Estimated by a model fitted to DFT

| crystal | method | remark | ideal work of separation [J/m^2] |
|---|---|---|---|
| silver indium selenide (101) deposited on cubic copper(I) iodide (110) | ML-estimated r2SCAN+rVV10 | - | 0.3 |
| titanium (10-10) deposited on gallium phosphide (111)B | ML-estimated r2SCAN+rVV10 | this method failed a lab check: work of separation | 3.6 |
| SrHg (111) deposited on lithium oxide (111) | ML-estimated r2SCAN+rVV10 | this method failed a lab check: work of separation | 0.5 |
| Fd-3m Pd13Te3(111) on Pm-3m YbHg(111) | ML-estimated r2SCAN+rVV10 | - | 3.2 |
| dinickel germanide (001) deposited on tetrairon nitride (100) | ML-estimated r2SCAN+rVV10 | - | 4.4 |
| tin selenide (010) (Cmcm) deposited on indium monoselenide (0001) (P-6m2) | ML-estimated r2SCAN+rVV10 | - | 0.3 |
| hafnium monosilicide (110) deposited on cobalt disulfide (100) | ML-estimated r2SCAN+rVV10 | - | 2.2 |
| LaZn (110) deposited on boron (01-12) | ML-estimated r2SCAN+rVV10 | this method failed a lab check: work of separation | 3.3 |
| titanium disilicide (111) (Fddd) deposited on hexagonal molybdenum disulfide (0001) | ML-estimated r2SCAN+rVV10 | this method failed a lab check: work of separation | 0.4 |
| hafnium ditelluride (0001) deposited on BaMoO3 (100) | ML-estimated r2SCAN+rVV10 | - | 0.9 |
| magnesium (10-11) deposited on HfIr3 (100) | ML-estimated r2SCAN+rVV10 | - | 3.9 |
| hafnium (0001) deposited on Pt2Si3 (10-10) | ML-estimated r2SCAN+rVV10 | - | 3.7 |
| hexagonal cadmium sulfide (11-20) deposited on magnesium telluride (10-10) | ML-estimated r2SCAN+rVV10 | - | 0.5 |
| R-3m BaTiF6(01-12) on Pnma ScAlO3(100) | ML-estimated r2SCAN+rVV10 | - | 1.3 |
| niobium disilicide (10-11) deposited on NiMnSb (111) | ML-estimated r2SCAN+rVV10 | - | 3.2 |
| molybdenum (110) deposited on iron trigallide (001) | ML-estimated r2SCAN+rVV10 | this method failed a lab check: work of separation | 3.9 |
| lanthanum hafnate (110) deposited on zinc telluride (110) | ML-estimated r2SCAN+rVV10 | - | 0.4 |
| hafnium diboride (0001) deposited on Pt3Ge (101) | ML-estimated r2SCAN+rVV10 | - | 5.5 |
| P63/mmc Nb4AlC3(0001) on P-3m1 TiS2(0001) | ML-estimated r2SCAN+rVV10 | this method failed a lab check: work of separation | 2.8 |
| Cmcm SrSn(010) on P-6m2 WC(10-11) | ML-estimated r2SCAN+rVV10 | - | 1.5 |
| TaRu (110) deposited on SRO (010) | ML-estimated r2SCAN+rVV10 | - | 5 |
| LaMg (110) deposited on potassium bromide (100) | ML-estimated r2SCAN+rVV10 | this method failed a lab check: work of separation | 0.3 |
| indium sulfide (001) deposited on KLaO2 (10-14) | ML-estimated r2SCAN+rVV10 | - | 0.9 |
| scandium oxysulfide (0001) deposited on CaPtO3 (001) | ML-estimated r2SCAN+rVV10 | - | 1.1 |